# Neural-network predictions for materials that may not exist (not first-principles results)

| Formula | Symmetry | Functional | Formation energy [eV/atom] |
|---|---|---|---|
| YSb3Te3Se3 | P21/m, #11 | ML-r2SCAN meta-GGA | -0.6 |
| Sr2RbPSe7 | P-1, #2 | ML-r2SCAN+rVV10 | -1.2 |